Estimates from a network trained on simulations

## Fm-3m germanium telluride (100)/P4/mmm potassium tetrachloropalladate(II) (201) stack
ML-r2SCAN+rVV10 results
remark: this method failed a lab check
work of separation W_sep: 0.3 J m⁻²

## I-42m Cu2CdGeSe4(001) on R-3m Sb(0001)
ML-r2SCAN+rVV10 results
remark: this method failed a lab check
work of separation W_sep: 0.5 J m⁻²

## P6_3/mmc dysprosium(0001)/Fm-3m Co2FeGa(100) stack, fit 3
ML-r2SCAN+rVV10 results
remark: this method failed a lab check
work of separation W_sep: 4.0 J m⁻²

## Pnma LaBO3(011) on R-3m Sr3V2O8(0001)
ML-r2SCAN+rVV10 results
remark: this method failed a lab check
work of separation W_sep: 1.6 J m⁻²

## C2 Ni5Ge3(100)/Pbam Bi2Al4O9(010) stack
ML-r2SCAN+rVV10 results
remark: this method failed a lab check
work of separation W_sep: 0.9 J m⁻²

## Pm-3m strontium manganite (100)/Immm Li2PdO2(001) stack
ML-r2SCAN+rVV10 results
remark: this method failed a lab check
work of separation W_sep: 2.3 J m⁻²

## R3m indium monoselenide (0001)/I23 bismuth silicon oxide (100) stack
ML-r2SCAN+rVV10 results
remark: this method failed a lab check
work of separation W_sep: 0.3 J m⁻²

## Fm-3m MgO(100) on I4/mcm Ba3SiO5(112), fit 2
ML-r2SCAN+rVV10 results
remark: this method failed a lab check
work of separation W_sep: 0.4 J m⁻²

## P6/mmm magnesium diboride (10-11)/P-3m1 AgScSe2(10-10) stack
ML-r2SCAN+rVV10 results
remark: this method failed a lab check
work of separation W_sep: 1.4 J m⁻²

## P4/nmm Ta2Se(001) on Fm-3m LaP(100), fit 2
ML-r2SCAN+rVV10 results
remark: this method failed a lab check
work of separation W_sep: 0.5 J m⁻²

## C2/m Nb2Se(001)/I-42m copper cadmium tin sulfide (001) stack
ML-r2SCAN+rVV10 results
remark: this method failed a lab check
work of separation W_sep: 0.9 J m⁻²

## F-43m GaAs(110) on P4/nmm BiOF(001)
ML-r2SCAN+rVV10 results
remark: this method failed a lab check
work of separation W_sep: 0.5 J m⁻²